# Output of a DFT surrogate for possibly hypothetical materials

ML-DFT-HSE06 run on Na6MnSi5B13 (space group R3, No. 146) finished: predicted band gap = 1.08 eV
ML-GW (G₀W₀@r²SCAN) run on TlCu3Ti2S5 (space group Aea2, No. 41) finished: predicted band gap = 1.40 eV
ML-DFT-HSE06 run on Ni6GaO8 (space group Fm-3m, No. 225) finished: predicted band gap = 0.00 eV
ML-DFT-HSE06 run on NbMo2Ge6 (space group C2/m, No. 12) finished: predicted band gap = 0.00 eV
ML-DFT-HSE06 run on Y(SeO3)Br (space group Pnma, No. 62) finished: predicted band gap = 5.54 eV
ML-DFT-HSE06 run on Te17H14S (space group P-1, No. 2) finished: predicted band gap = 1.30 eV
ML-DFT-HSE06 run on Sr5Sb4O15 (space group P1, No. 1) finished: predicted band gap = 3.10 eV
ML-DFT-HSE06 run on C4F12P6O4S2 (space group C2/c, No. 15) finished: predicted band gap = 4.57 eV
ML-DFT-HSE06 run on Sr2GdWO6 (space group C2/m, No. 12) finished: predicted band gap = 1.22 eV
ML-HSE06 with spin-orbit coupling run on Rb3Tl3H2Se2S2 (space group P21/c, No. 14) finished: predicted band gap = 1.47 eV
ML-DFT-HSE06 run on Fe3Bi4Sb (space group P4/nmm, No. 129) finished: predicted band gap = 0.00 eV
ML-DFT-HSE06 run on Cs4Hg3ZnIn2Al2Te12 (space group C2, No. 5) finished: predicted band gap = 1.90 eV
ML-DFT-HSE06 run on Cs4NaPu3O12 (space group I4/m) finished: predicted band gap = 2.44 eV
ML-DFT-HSE06 run on Ca2Mg3ZnAs4 (space group C2/c, No. 15) finished: predicted band gap = 1.70 eV
ML-DFT-HSE06 run on KInS2 (space group C2/c, No. 15) finished: predicted band gap = 3.16 eV
ML-DFT-HSE06 run on Ca10GaTi8NbSi10O50 (space group P-1) finished: predicted band gap = 4.61 eV
ML-DFT-HSE06 run on Na2InPuF8 (space group Pmmm, No. 47) finished: predicted band gap = 2.81 eV
ML-DD-r²SCANH run on HBO2 (space group I-42d) finished: predicted band gap = 11.17 eV
ML-GW (G₀W₀@r²SCAN) run on Bi2SiO5 (space group P-1, No. 2) finished: predicted band gap = 4.44 eV
ML-DFT-HSE06 run on Cs2WO2S2 (space group C2/c, No. 15) finished: predicted band gap = 3.88 eV
ML-HSE06+D3 run on AgBSe2 (space group I-42d, No. 122) finished: predicted band gap = 2.60 eV
ML-DFT-HSE06 run on TmTa7O19 (space group P321, No. 150) (remark: 4f levels left out) finished: predicted band gap = 4.82 eV
ML-DFT-HSE06 run on RuPdTe4 (space group C2/m, No. 12) finished: predicted band gap = 0.00 eV
ML-DFT-HSE06 run on LiCu3Cr8Se16 (space group R3m, No. 160) finished: predicted band gap = 0.00 eV